A fitted model's guesses for known or invented materials:

K2AsP2 in Fddd
functional: ML-r2SCAN+rVV10
cell volume per atom: 29.3 A^3/atom